Properties predicted by machine learning.

Compound  Space group  Functional  Static εr
barium titanium molybdenum oxide (Ba₄TiMoO₈)  #12  ML-r2SCAN+U and HSE06  28.3
copper titanium oxide (Cu₄Ti₃O₈)  #12  ML-r2SCAN+U and HSE06  23.2